Values estimated by a neural network for real and hypothetical materials (not simulated directly)

| compound | functional | W<sub>ad</sub> (unrelaxed) [J m-2] |
|---|---|---|
| TiS<sub>2</sub>/GeSe monolayer contact | ML-r2SCAN+rVV10 | 0.38 |